Estimated by a model fitted to DFT

{"compound": "Pnma Pd3B(010) on R-3m B6O(0001)", "method": "ML-estimated r2SCAN+rVV10", "remark": "this method failed a lab check: work of separation", "work of separation W_sep [J/m²]": 3.2}
{"compound": "film of rhombohedral Bi(0001) on cubic AlAs(111)B", "method": "ML-estimated r2SCAN+rVV10", "remark": "this method failed a lab check: work of separation", "work of separation W_sep [J/m²]": 0.61}
{"compound": "CuPd(110)/TiAl-terminated Ti₃AlC(001) interface", "method": "ML-estimated r2SCAN+rVV10", "remark": "this method has passed no lab check, and failed one on pairs that react", "work of separation W_sep [J/m²]": 3.78}
{"compound": "film of cubic FeRh(100) on TaN(10-11) (P-6m2)", "method": "ML-estimated r2SCAN+rVV10", "work of separation W_sep [J/m²]": 4.08}
{"compound": "film of trigonal SiTe₂(01-11) on trigonal BaMg₂Bi₂(10-11)", "method": "ML-estimated r2SCAN+rVV10", "remark": "this method failed a lab check: work of separation", "work of separation W_sep [J/m²]": 0.32}
{"compound": "film of tetragonal Ti₅Te₄(100) on TiO₂(110) (P4₂/mnm)", "method": "ML-estimated r2SCAN+rVV10", "remark": "this method failed a lab check: work of separation", "work of separation W_sep [J/m²]": 0.45}
{"compound": "film of bcc Cs(110) on rhombohedral GaF₃(10-14)", "method": "ML-estimated r2SCAN+rVV10", "remark": "this method failed a lab check: work of separation", "work of separation W_sep [J/m²]": 1.38}
{"compound": "film of cubic ZrO₂(110) on monoclinic Cu₂GeS₃(010)", "method": "ML-estimated r2SCAN+rVV10", "work of separation W_sep [J/m²]": 1.49}